Machine-learning estimates, not calculations

1. hexagonal Hf (10-11) grown on tetragonal Sn (101): estimated r²SCAN+rVV10 work of separation 3.1 J/m²
2. Pm-3n Mo3Ge(100) on Im-3m Li(110): estimated r²SCAN+rVV10 work of separation 2.2 J/m²
3. Pmmn Cu3Al(001) on Im-3m Nb(100): estimated r²SCAN+rVV10 work of separation 3.4 J/m²
4. P4/nmm BiOCl(001) on Pm-3m TlBr(110): estimated r²SCAN+rVV10 work of separation 0.3 J/m²
5. hexagonal Mg (10-11) grown on orthorhombic PtGe (001): estimated r²SCAN+rVV10 work of separation 2.2 J/m²
6. tetragonal LaCuOSe (100) grown on tetragonal CdAs2 (110): estimated r²SCAN+rVV10 work of separation 0.8 J/m²
7. cubic Fe4N (110) grown on cubic AgI (110): estimated r²SCAN+rVV10 (remark: this method failed a lab check: work of separation) work of separation 1.4 J/m²
8. rhombohedral As (0001) grown on cubic SrCl2 (110): estimated r²SCAN+rVV10 (remark: this method failed a lab check: work of separation) work of separation 0.3 J/m²